These calculated values have been blurred a little, so none is exact.

In approximate HSE, the association energy (E_F at midgap, energy cost of separating the pair) associated with Hf-site W neighboring Hf-site Ga (W(Hf)–Ga(Hf)) in monoclinic HfZrO4 (Pc, ordered alloy structure) (remark: a level of Ga_Hf–W_Hf may be missing) is 0.80 eV.
This section concerns Hf-site Ta neighboring O-site C (Ta(Hf)–C(O)) in o-HfO2 (Pca21) (remark: the host may rearrange around C_O–Ta_Hf(+5); the host may rearrange around C_O(+4)), whose association energy ((C(O)–Ta(Hf))⁵⁺ from C(O)⁴⁺ + Ta(Hf)⁺, energy cost of separating the pair) in approximate HSE is 0.0 eV.
Note that the approximate HSE association energy (E_F at the VBM, energy cost of separating the pair) for interstitial K neighboring Si-site Ge (K(i)–Ge(Si)) in α-quartz SiO2 is -0.2 eV.
The approximate HSE association energy (E_F at midgap, energy cost of separating the pair) for a N vacancy defect neighboring Ga-site Sc (Vac(N)–Sc(Ga)) in wurtzite GaN (P63mc) is 0.24 eV.
If you need the association energy ((Al(La)–Ge(La))⁺ from Al(La)⁰ + Ge(La)⁺, energy cost of separating the pair) for La-site Ge neighboring La-site Al (Ge(La)–Al(La)) in hexagonal La2O3, approximate HSE gives -0.05 eV.
The table lists the approximate HSE association energy (E_F at midgap, energy cost of separating the pair) for interstitial Cu neighboring Si-site Zr (Cu(i)–Zr(Si)) in low quartz (SiO2) as 0.39 eV.
With approximate PBE0, the association energy ((Al(Hf)–Ca(Hf))³⁻ from Al(Hf)⁻ + Ca(Hf)²⁻, energy cost of separating the pair) for Hf-site Ca neighboring Hf-site Al (Ca(Hf)–Al(Hf)) in m-HfO2 is about -0.3 eV.
Modelling Te on As's site next to interstitial H in CuAu-I ordered InGaAs2 (P-4m2, an ordered alloy) with approximate HSE, one finds that the association energy (E_F at the VBM, energy cost of separating the pair) is about -0.51 eV.
Q: What is the approximate HSE association energy ((Ge(Al)–Mg(Al))⁺ from Ge(Al)⁺ + Mg(Al)⁰, energy cost of separating the pair) for Al-site Mg neighboring Al-site Ge (Mg(Al)–Ge(Al)) in wurtzite AlN (P63mc)? A: 0.6 eV.
Entry for Ga-site Li neighboring Ga-site Be (Li(Ga)–Be(Ga)) in beta-Ga2O3 (C2/m): approximate r²SCAN association energy ((Be(Ga)–Li(Ga))³⁻ from Be(Ga)⁻ + Li(Ga)²⁻, energy cost of separating the pair) = -0.7 eV.
[approximate HSE] The association energy ((Cl(O)–Hf(Zr))⁰ from Cl(O)⁰ + Hf(Zr)⁰, energy cost of separating the pair) for Zr-site Hf neighboring O-site Cl (Hf(Zr)–Cl(O)) in monoclinic ZrO2 is about -0.02 eV.
Turning to interstitial N neighboring C on the Si site (N(i)–C(Si)) in 4H-SiC (P63mc) (remark: C_Si–N_i(0) can rearrange into a lower defect; C_Si–N_i can rearrange into a lower defect; N_i can rearrange into a lower defect), the approximate HSE association energy ((C(Si)–N(i))⁰ from C(Si)⁰ + N(i)⁰, energy cost of separating the pair) amounts to 2.33 eV.
Here the association energy ((F(O)–Vac(Sn))²⁻ from F(O)⁺ + Vac(Sn)³⁻, energy cost of separating the pair) for a Sn vacancy defect neighboring O-site F (Vac(Sn)–F(O)) in cassiterite (SnO2) (remark: F_O–v_Sn can rearrange into a lower defect; v_Sn can rearrange into a lower defect) is given by approximate PBE0 as about 2.83 eV.
This section concerns Zn on Sn's site next to interstitial H in rutile SnO2 (P42/mnm), whose association energy ((Zn(Sn)–H(i))⁰ from Zn(Sn)⁻ + H(i)⁺, energy cost of separating the pair) in approximate HSE is 0.81 eV.
